Machine-learning estimates, not calculations

Task: estimate the ML-HSE06 result for substitutional F on the O sublattice diffusing with a O vacancy carrying total charge +3 in tetragonal SrTiO3.
Answer: rate-limiting migration barrier 0.64 eV

Q: What does ML-estimated HSE06 give for Zr on Hf's site next to interstitial Be in monoclinic HfO2?
A: The complex binding energy for total charge 0 is 0.11 eV.